Values estimated by a neural network for known or invented materials.

[ML-r²SCAN+rVV10] PrIn7Se20 (space group Cm) (remark: 4f levels left out): predicted band gap = 1.08 eV
[ML-r²SCAN] amorphous SiO₂/HfO₂ stack with an oxide layer whose cations are 75% titanium and 25% scandium (remark: a learned potential made the glass; this method failed a lab check; the HfO2 is largely crystalline): threshold voltage shift ΔVth = -0.066 V
[ML-HSE] BaPdF₄ (space group Fddd, No. 70): predicted band gap = 3.54 eV
[ML-r²SCAN] LiBaAl₃N₄ (space group P4₂/m, No. 84): ion-clamped dielectric constant (r²SCAN) = 5.06
[ML-r²SCAN+rVV10 with HSE06 band edges] Fe(110)/Ta₂O₅(111) stack: Schottky barrier to the conduction band = 0.91 eV
[ML-r²SCAN] TaTe (111) (space group P4/nmm, No. 129): WF = 4.05 eV
[ML-r²SCAN+rVV10 with HSE06 band edges] 1L α-In₂Se₃ (octahedral In down)/Ru(101̄0) interface (remark: this method failed a lab check): Schottky barrier to the conduction band = -0.04 eV
[an ML model of a dielectric-dependent hybrid+SOC] NaSbO₃/La₀.₅Y₀.₅ScO₃ heterojunction, coherently strained to (001)-oriented NaNbO₃ (remark: this method failed a lab check): VBM of NaSbO₃ relative to La₀.₅Y₀.₅ScO₃ = -1.01 eV
[ML-HSE06+SOC] GaAs/Al0.25Ga0.75As0.5625Sb0.4375 on GaP(001) (remark: this method failed a lab check): CBM of Al₀.₂₅Ga₀.₇₅As₀.₅₆₂₅Sb₀.₄₃₇₅ relative to GaAs = -0.16 eV
[ML-HSE06+SOC] In₀.₃₁₂₅Al₀.₆₈₇₅P/AlAs heterojunction, coherently strained to (110)-oriented Al₀.₈₇₅Ga₀.₁₂₅P₀.₆₈₇₅Sb₀.₃₁₂₅ (remark: this method failed a lab check): VBM of In₀.₃₁₂₅Al₀.₆₈₇₅P relative to AlAs = -0.24 eV
[ML-r²SCAN] InGa12Al3N16 (space group I-43m), (100) surface: specific surface energy = 2.61 J m⁻²
[ML-r²SCAN+rVV10 with HSE06 band edges] cubic Sc₃InN(100)/PbFCl-type NdOCl(001) interface (remark: this method failed a lab check; 4f levels left out): Schottky barrier to the conduction band = 1.14 eV
[ML-r²SCAN] Nb₅CZn₃ (space group P6₃/mcm, No. 193): room-temperature resistivity = 97 μΩ-cm
[ML-r²SCAN] Ti₂GeO₆ (space group I4̄, No. 82): predicted band gap = 3.84 eV
[ML-HSE] InAl₇O₁₂ (010) (space group P1̄, No. 2), from the bulk band edges: ionization potential (IP) = 8.22 eV
[ML-r²SCAN] Na₃TaHF₇ (21̄1̄3) (space group R3, No. 146): ionization potential (IP) = 7.33 eV